Estimates for ideal, clean interfaces

When TiSi2(001) [Fddd]/Ni3Si(111) [Pm-3m] is calculated with ML-estimated r2SCAN+rVV10, the ideal work of separation is 4.66 J m-2.
When Ni2In3(01-11) [P-3m1]/Ni3P(100) [I-4] is calculated with ML-estimated r2SCAN+rVV10, the ideal work of separation is 2.7 J m-2.
When LaCu2(10-11) [P6/mmm]/V3B2(201) [P4/mbm] is calculated with ML-estimated r2SCAN+rVV10, the ideal work of separation is 3.16 J m-2.
When SrSb2O6(11-20) [P-31m]/LiRhO2(0001) [R-3m] is calculated with ML-estimated r2SCAN+rVV10, the ideal work of separation is 1.09 J m-2.